Estimated by a model fitted to DFT

ML-estimated r²SCAN+rVV10 gives hexagonal Ru(10$\bar{1}$1)/monoclinic Ir$_{4}$Si$_{5}$(001) a W$_{sep}$ of 4.24 J m⁻².
ML-estimated r²SCAN+rVV10 gives Ir(001) on MoB2(01−12) (rhombohedral MoB2 structure) (remark: this method has passed no lab check, and failed one on pairs that react) a W$_{sep}$ of 5.03 J m⁻².
ML-estimated r²SCAN+rVV10 gives cubic ThRh$_{3}$(100)/tetragonal Na$_{2}$HgO$_{2}$(001) (remark: this method failed a lab check: work of separation) a W$_{sep}$ of 0.99 J m⁻².
ML-estimated r²SCAN+rVV10 gives hexagonal Ru$_{2}$B$_{3}$(10$\bar{1}$2)/tetragonal TaRu(101) a W$_{sep}$ of 5.46 J m⁻².
ML-estimated r²SCAN+rVV10 predicts that cubic Ca(100)/tetragonal In(101) has a W$_{sep}$ of 1.39 J m⁻².
ML-estimated r²SCAN+rVV10 gives cubic Nb$_{3}$Pt(111)/tetragonal FePt(101) a W$_{sep}$ of 3.9 J m⁻².
ML-estimated r²SCAN+rVV10 gives cubic Ag$_{2}$O(110)/trigonal SiO$_{2}$(10$\bar{1}$1) a W$_{sep}$ of 1.92 J m⁻².
ML-estimated r²SCAN+rVV10 predicts that orthorhombic ZnSiN$_{2}$(100)/monoclinic MnPS$_{3}$(001) has a W$_{sep}$ of 0.52 J m⁻².
ML-estimated r²SCAN+rVV10 gives Pnma MgB4(001) on C2/c CaAl4O7(100) a W$_{sep}$ of 1.31 J m⁻².
ML-estimated r²SCAN+rVV10 predicts that tetragonal ZnSnAs$_{2}$(110)/cubic Ge(100) has a W$_{sep}$ of 1.23 J m⁻².
ML-estimated r²SCAN+rVV10 predicts that P-3m1 Ti2O(0001) on P6222 NbGe2(0001) has a W$_{sep}$ of 4.75 J m⁻².
ML-estimated r²SCAN+rVV10 predicts that cubic LaRu$_{2}$(111)/cubic YPtSb(110) (remark: this method failed a lab check: work of separation) has a W$_{sep}$ of 2.12 J m⁻².
ML-estimated r²SCAN+rVV10 predicts that P-6m2 WC(10-10) on P63/mmc Cd(10-11) has a W$_{sep}$ of 1.84 J m⁻².
ML-estimated r²SCAN+rVV10 predicts that cubic CdTe(100)/orthorhombic Sc$_{2}$Se$_{3}$(001) has a W$_{sep}$ of 0.47 J m⁻².
ML-estimated r²SCAN+rVV10 gives Fd-3m YPt2(110) on I4/mmm Y2BiO2(001) a W$_{sep}$ of 3 J m⁻².
ML-estimated r²SCAN+rVV10 gives TiN(001) on a HfSiO$_{4}$(101) (zircon structure) substrate (remark: this method failed a lab check: a work of adhesion's change between two substrates) a W$_{sep}$ of 1.31 J m⁻².
ML-estimated r²SCAN+rVV10 predicts that I4/mcm Mo2B(101) on P21212 Pd7Se4(010) has a W$_{sep}$ of 3.77 J m⁻².
ML-estimated r²SCAN+rVV10 gives cubic SrMnO$_{3}$(111)/hexagonal LiO(0001) a W$_{sep}$ of 1.74 J m⁻².
ML-estimated r²SCAN+rVV10 gives Fe(110) on a LaAlO$_{3}$(11$\bar{2}$0) (rhombohedral perovskite structure) substrate (remark: this method failed a lab check: a work of adhesion's change between two substrates) a W$_{sep}$ of 1.51 J m⁻².
ML-estimated r²SCAN+rVV10 predicts that tetragonal HfGeO$_{4}$(001)/rhombohedral Cr$_{2}$O$_{3}$(10$\bar{1}$1) has a W$_{sep}$ of 1.83 J m⁻².
ML-estimated r²SCAN+rVV10 predicts that tetragonal TiAlN$_{2}$(001) [rock salt (100)]/orthorhombic CaAg(001) has a W$_{sep}$ of 1.23 J m⁻².
ML-estimated r²SCAN+rVV10 gives orthorhombic PtGe(001)/tetragonal Ba$_{2}$HfS$_{4}$(001) (remark: this method failed a lab check: work of separation) a W$_{sep}$ of 0.82 J m⁻².
ML-estimated r²SCAN+rVV10 predicts that Fm-3m YH2(110) on Pm-3m SrTl(111) has a W$_{sep}$ of 1.5 J m⁻².
ML-estimated r²SCAN+rVV10 predicts that cubic AuZn(110)/orthorhombic ZrSi(001) has a W$_{sep}$ of 2.64 J m⁻².
ML-estimated r²SCAN+rVV10 predicts that KLaO2(10-14) covered by Cu2ZnGeS4(001) has a W$_{sep}$ of 0.91 J m⁻².
ML-estimated r²SCAN+rVV10 predicts that Tl(0001) on MgF2(110) (rutile structure) (remark: this method failed a lab check: a work of adhesion's change between two substrates) has a W$_{sep}$ of 0.36 J m⁻².
ML-estimated r²SCAN+rVV10 predicts that R3m Sb2TeSe2(0001) on R-3m CsICl2(01-12) has a W$_{sep}$ of 0.16 J m⁻².
ML-estimated r²SCAN+rVV10 gives BaSnF6(10-10) covered by Cu3Au(110) (remark: this method failed a lab check: work of separation) a W$_{sep}$ of 0.42 J m⁻².
ML-estimated r²SCAN+rVV10 predicts that hexagonal Ru(0001)/cubic Nb(110) has a W$_{sep}$ of 5.46 J m⁻².
ML-estimated r²SCAN+rVV10 predicts that C2/m Hf2Te(100) on Pm-3m CsBr(110) (remark: this method failed a lab check: work of separation) has a W$_{sep}$ of 0.48 J m⁻².
ML-estimated r²SCAN+rVV10 predicts that rhombohedral PtCoO$_{2}$(01$\bar{1}$2)/cubic Mo$_{3}$Ge(110) has a W$_{sep}$ of 3.3 J m⁻².
ML-estimated r²SCAN+rVV10 predicts that orthorhombic YGe(010)/cubic ThRh$_{3}$(100) has a W$_{sep}$ of 5.39 J m⁻².